NbRh$_3$ on top of 6H-SiC(0001) | ML-r²SCAN with HSE06 band edges (remark: this method failed a lab check) | electron barrier: 1.54 eV
Co6 Na4 Pd9 S3 W2 (P4mm) | ML-r²SCAN | shear modulus: 36.4 GPa
Pb7 Sn1 Te8 (Fm$\bar{3}$m) | ML-r²SCAN | bulk modulus: 42.2 GPa
NdFe2B2 (I4/mmm), (001) surface | ML-r²SCAN | work function: 2.03 eV
InHf3N5 (P63/mmc), (0001) surface, from the bulk band edges | ML-r²SCAN | ionization potential: 4.77 eV
In1 K1 Mg5 O7 (P2/m) | ML-r²SCAN+rVV10 | mean electron effective mass: 0.43 electron masses
B1 Be2 Cu5 S10 Si2 (I$\bar{4}$) | ML-r²SCAN+D4 | shear modulus: 51 GPa
Cu4 Sc1 Te4 (103) (I$\bar{4}$2m) | ML-r²SCAN+rVV10 | work function: 5.05 eV
BiF5 (C2/c) | ML-HSE06 | electronic permittivity: 2.43
β-Al0.25In0.25Ga1.5O3/β-Al0.75Ga1.25O3 on β-Al1.5In0.25Ga0.25O3(001) | an ML model of a dielectric-dependent hybrid with spin–orbit coupling (remark: this method failed a lab check) | hole barrier from the first layer into the second: 0.11 eV
B2O2S (P21) | ML-r²SCAN+rVV10 | hole mass: 1.83 m_e
Fe2 Nb1 P1 (211) (Fm$\bar{3}$m) | ML-r²SCAN | surface energy: 1.87 J/m²